Values estimated by a neural network for possibly hypothetical materials (not simulated directly)

Calculations on the Cu3Ag2(001) surface [P4/m] with ML-r²SCAN yield an E_vac − EF of 4.30 eV.
With ML-r²SCAN, we obtain for the (114) surface of Pr3Sr4Si4 [Immm] an E_vac − EF of 2.73 eV.
With ML-r²SCAN, we obtain for the Sr16SiGe7(11-2) surface [C2/m] an E_vac − EF of 2.51 eV.
With ML-r²SCAN, we obtain for the Ti6Ru7In(10-11) surface [R-3] an E_vac − EF of 3.93 eV.